At the ML-r2SCAN shifted to the HSE06 gap level, Ag40ZrSi7O32 in Cm shows a refractive index nc at 589 nm of 2.67. According to ML-r2SCAN shifted to the HSE06 gap, Sr₂MnN₃ in Immm, orthorhombic has a refractive index nc at 589 nm of 3.14. According to ML-r2SCAN shifted to the HSE06 gap, La3Zn2Sb3O14 in R-3m has a refractive index nc at 589 nm of 1.98. At the ML-r2SCAN+rVV10 shifted to the HSE06 gap level, Al₂NiF₆ in C2/m, monoclinic shows a refractive index nc at 589 nm of 1.51. At the ML-r2SCAN shifted to the HSE06 gap level, BaCa₂ZnS₄ in Cmcm, orthorhombic shows a refractive index nc at 589 nm of 2.27. According to ML-r2SCAN+rVV10 shifted to the HSE06 gap, Tm3MgAlTe7 in P63 has a refractive index nc at 589 nm of 3.37. According to ML-r2SCAN shifted to the HSE06 gap, IrSiO₃ in R-3, rhombohedral has a refractive index nc at 589 nm of 2.43. At the ML-r2SCAN shifted to the HSE06 gap with spin–orbit coupling level, Rb₃CsF₄ in Cmmm, orthorhombic shows a refractive index nc at 589 nm of 1.45. According to ML-r2SCAN shifted to the HSE06 gap, Sr₄SiP₄ in P4₂/nmc, tetragonal has a refractive index nc at 589 nm of 3.22. At the ML-r2SCAN+U shifted to the HSE06 gap level, Sr5MnAs2O11 in Cmcm shows a refractive index nc at 589 nm of 1.95. At the ML-r2SCAN+U shifted to the HSE06 gap level, Tl4CoF6 in Cmcm shows a refractive index nc at 589 nm of 1.98. At the ML-r2SCAN+rVV10 shifted to the HSE06 gap level, TaNb₂InGa₂S₁₂ in P4₁22, tetragonal shows a refractive index nc at 589 nm of 3.50. At the ML-r2SCAN shifted to the HSE06 gap level, K11Li2In3B6O22 in C2/c shows a refractive index nc at 589 nm of 1.64. According to ML-r2SCAN+U shifted to the HSE06 gap, K₂CaO₄ in Cmcm, orthorhombic has a refractive index nc at 589 nm of 1.67. According to ML-r2SCAN+rVV10 shifted to the HSE06 gap, Na3Y3HfS8 in R-3m has a refractive index nc at 589 nm of 2.22. At the ML-r2SCAN+rVV10 shifted to the HSE06 gap level, Sr₄W₃S₇ in Pc, monoclinic shows a refractive index nc at 589 nm of 3.31.